Q: What does ML-r²SCAN+rVV10 give for AlGaAs₂(100) [zincblende (110)] on hexagonal BN(0001)?
A: The shortest distance across the interface is 3.4 angstrom.

Task: estimate the ML-r²SCAN+U+rVV10 result for Na2PuCrBiO6 (C2/c).
Answer: volume magnetization μ_0M 0.39 T

Task: estimate the ML-r²SCAN+rVV10 result for AgMg(110) on LiGaO2(010) (β-NaFeO2 structure) (remark: this method failed a lab check).
Answer: contact angle θ 69 deg

Task: estimate the ML-r²SCAN+rVV10 result for CaAuAs (P3m1).
Answer: V/N 22 Å3/atom

Task: estimate the ML-r²SCAN+U shifted to the HSE06 gap result for Re₂Fe₂TeO₁₁ (C2, No. 5).
Answer: threshold energy for direct absorption of 1 per micrometer 2.1 eV

Task: estimate the ML-r2SCAN meta-GGA result for Au₉Pd₆In₅Ca₃ (Cm, No. 8).
Answer: second-order elastic constant C66 29 GPa

Q: What does ML-r²SCAN+rVV10 and r²SCAN give for IrZn₃ScMg₃S₉ (Pmn2₁, No. 31)?
A: The largest piezoelectric energy harvesting (PEH) figure of merit is 1.3 GPa.

Task: estimate the ML-r2SCAN meta-GGA result for CsV2TaO8 (P-3).
Answer: effective mass of electrons in the (001) plane 1.1 m_e

Task: estimate the ML-r2SCAN meta-GGA result for CdPt₄Pd₄ (I4/mmm, No. 139).
Answer: phonon contribution to the Helmholtz free energy (T = 50 K) 23 meV atom⁻¹

Q: What does ML-r2SCAN meta-GGA give for SrIn12Ga7Sn3Ge12 (P2/m)?
A: The intensity reflection coefficient at 650 nm is 65 %.

Task: estimate the ML-r2SCAN meta-GGA result for Ag₅Ca₂Sr₃Sb₅ (Fd-3m, No. 227).
Answer: absorption cross section per unit volume of a small sphere in water from 400 to 700 nm 8.4 μm²/μm³

Task: estimate the ML-r2SCAN meta-GGA result for ScAlF₆ (Fm-3m, No. 225).
Answer: phonon contribution to the Helmholtz free energy (T = 100 K) 59 meV atom⁻¹

Task: estimate the ML-r2SCAN meta-GGA result for GaRaF₅ (P2₁2₁2₁, No. 19).
Answer: second-order elastic constant C12 36 GPa

Q: What does ML-r2SCAN meta-GGA give for Cu₇Te₂Sb₂ (C2/m, No. 12)?
A: The intensity reflection coefficient at 450 nm is 48 %.

Task: estimate the ML-r²SCAN+rVV10 result for UHTeSb (R3c, No. 161).
Answer: predicted direct band gap with SOC 0.4 eV

Task: estimate the ML-HSE06 hybrid DFT result for BiAg₆YSe₆ (Pm, No. 6).
Answer: predicted E_g (direct) 1.3 eV

Task: estimate the ML-r2SCAN meta-GGA result for GaWMnBi (R3m, No. 160).
Answer: mean sound speed 1.8 km s⁻¹

Q: What does ML-r2SCAN meta-GGA give for Zr4PGeC2 (P-6m2)?
A: The v_l is 6.9 km s⁻¹.

Q: What does ML-r2SCAN meta-GGA give for PtRu₃La₂Ba₄Se₃O₂₁ (R-3m, No. 166)?
A: The hole effective mass in the ab plane is 4 m_e.

Q: What does ML-r²SCAN shifted to the HSE06 gap give for Ti₂ZnCaO₆ (C2/c, No. 15)?
A: The predicted absorption onset energy minus bandgap is 0.13 eV.

Q: What does ML-r²SCAN and HSE06 give for Cu₃SrO₄ (Cmmm, No. 65)?
A: The total integrated IR intensity is 4057 km/mol.

Task: estimate the ML-r²SCAN+rVV10 result for a film of Pd(111) on lithium niobate-type LiTaO₃(11−20) (remark: this method failed a lab check).
Answer: contact angle θ 109 deg

Q: What does ML-r²SCAN+rVV10 with HSE06 band edges give for a Nb atom occupying an Al lattice site (NbAl) in AlAgTeSe (I2₁2₁2₁, No. 24) (under the most favorable growth conditions for the defect) (remark: further charges may be stable)?
A: The defect formation energy at the valence band maximum (q = -1) is 3.7 eV.

Task: estimate the ML-r²SCAN + spin-orbit coupling result for PtK₂OS (Cm, No. 8).
Answer: spin-splitting energy ΔE (CB) 18 meV